Neural-network predictions for materials that may not exist.

Q: What does ML-HSE give for C5H8ClN5O6 [#2]?
A: The ε_∞ is 2.70.

Q: What does ML-r2SCAN, quasi-harmonic to first order give for Be2C [#156]?
A: The α_V/3 at 300 K (r2SCAN) is 7.4 ×10⁻⁶ K⁻¹.

Task: estimate the ML-HSE result for amorphous As62La38 oxide (remark: a learned potential made the glass).
Answer: estimated E_g (with band tails) 4.88 eV

Q: What does ML-r2SCAN+rVV10 give for Sn7Sb8Se85 glass (at.%) (remark: a learned potential made the glass)?
A: The Young's modulus is 14.5 GPa.

Task: estimate the ML-r2SCAN+rVV10 with HSE06 band edges result for a film of Cd(0001) on ThO2(110).
Answer: E_c − E_F at the interface 2.90 eV

Task: estimate the ML-r²SCAN result for Sc3Pa2Si2B6 [#74].
Answer: average linear thermal expansion coefficient at 300 K 7.3 ×10⁻⁶ K⁻¹

Q: What does ML-r²SCAN give for NbInSi [#129]?
A: The E_f is -0.26 eV atom⁻¹.

Q: What does ML-r²SCAN give for PtGeB [#166]?
A: The compression modulus is 155 GPa.

Task: estimate the ML-r²SCAN result for Nb2Si2IrRu [P-62m].
Answer: ω_p 2.79 eV

Task: estimate the ML-r²SCAN result for Sc3Ti3NbMoN8(10-17) [#166].
Answer: work function 2.97 eV

Q: What does ML-r²SCAN give for a crystalline W3Ti/a-Al2O3 stack, interfacial oxygen 7 nm⁻² (remark: a learned potential made the glass)?
A: The work per unit area to separate the interface without relaxation is 1.90 J/m^2.

Q: What does ML-r2SCAN+U give for NiAu2GeO4 [#10]?
A: The effective mass of holes is 0.61 m₀.

Q: What does ML-r²SCAN give for the InP3/AlGaSb2(001) interface?
A: The specific interfacial energy is 0.61 J/m^2.

Q: What does ML-r2SCAN+rVV10 give for amorphous Ti59Hf21Mo20 oxide (remark: a learned potential made the glass)?
A: The energy of formation from the elements is -3.16 eV atom⁻¹.

Q: What does ML-r2SCAN+rVV10 give for La2Ni [Pnma]?
A: The estimated band gap is 0.00 eV.

Task: estimate the ML-r2SCAN+U result for SrTi7Mn5O24 [#24].
Answer: modulus of rigidity (G) 80 GPa

Task: estimate the ML-r2SCAN+rVV10 with HSE06 band edges result for P21/m Ta2Se3(10-1) on P21/c LaTaO4(001) (remark: this method failed a lab check).
Answer: E_c − E_F at the interface 1.81 eV

Task: estimate the ML-r²SCAN result for Ru3C [#167] (remark: without LO-TO splitting).
Answer: highest optical phonon frequency at Γ 627 cm⁻¹

Task: estimate the ML-r2SCAN+rVV10 with HSE06 band edges result for cadmium-site lithium in CdSnP2 [#122] (remark: further charges may be stable).
Answer: trap level E_t − E_v (0/−) 0.01 eV

Q: What does ML-r2SCAN+rVV10 give for Ag14Te67S19 glass (at.%) (remark: a learned potential made the glass)?
A: The material density is 5.81 g/cm³.

Q: What does ML-r²SCAN give for KZnGaP2 [I-4m2] (remark: without LO-TO splitting)?
A: The highest optical phonon frequency at Γ is 340 cm⁻¹.

Task: estimate the ML model of a dielectric-dependent hybrid + SOC result for a NaSbO3/BiGaO3 heterostructure (substrate: LaAl0.75Ga0.25O3(001)) (remark: this method failed a lab check).
Answer: valence-band offset (NaSbO3 minus BiGaO3) -1.95 eV

Task: estimate the ML-r2SCAN+rVV10 with HSE06 band edges result for interstitial Sc in ScOF [Pmmn] (remark: further charges may be stable).
Answer: trap level E_t − E_v (+/0) 5.77 eV

Task: estimate the ML-r²SCAN result for La3ZrRe6C2N6(100) [#139].
Answer: surface energy per unit area 1.77 J/m^2

Task: estimate the ML-r2SCAN with HSE06 band edges result for NbAu2 on Ga2AsP(110) (remark: this method failed a lab check).
Answer: E_c − E_F at the interface 1.12 eV

Q: What does ML-RPBE give for the (010) surface of AgMg2BS4 [Pmn21]?
A: The E_ads(S) from RPBE is 0.67 eV.

Task: estimate the ML-r²SCAN result for Sc3RhS6 [#148] (300 K).
Answer: lattice thermal conductivity κ_l in the absence of isotopic disorder 6.3 W/(m·K)

Task: estimate the ML-r²SCAN result for the rubidium–zirconium anti-site defect pair in Rb2ZrSe3 [#12] (charge: 0).
Answer: formation energy of a close antisite pair 2.28 eV

Task: estimate the ML-r2SCAN+rVV10 result for Rb3NaGa14Te2 [#65].
Answer: estimated band gap 0.00 eV

Q: What does ML-r2SCAN+rVV10 give for SiO2–BaO–Al2O3–ZrO2 glass (46.4 mol% SiO2, 22.1 mol% BaO, 10.5 mol% Al2O3, 21 mol% ZrO2) (remark: a learned potential made the glass)?
A: The energy of formation from the elements is -3.25 eV atom⁻¹.

Q: What does ML-r²SCAN give for In5Sb20Ir16Au24 [#1]?
A: The E_f is -0.14 eV atom⁻¹.

Task: estimate the ML-r2SCAN+rVV10 with HSE06 band edges result for tetragonal AlInAs2(001) [zincblende (100)] with a hexagonal Zr(10-11) overlayer (remark: this method failed a lab check).
Answer: E_c − E_F at the interface 0.61 eV